Formula, Symmetry, Theory, Remark, Result
BaSrScGaSnO3, "Pbcm, #57", ML-DFT (r2SCAN), -, bulk modulus B 73 GPa
SrYbHf6N5, Cmmm, ML-DFT (PBEsol), -, room-temperature resistivity 39.1 uOhm cm
CsRhF4, P-1, ML-DFT (r2SCAN), -, hole effective mass m_p* 18.3 m0
ScF3(100) (Pm-3m) deposited on BaMg2Bi2(0001) (P-3m1), -, ML-r²SCAN+rVV10, this method failed a lab check, separation work 0.70 J m-2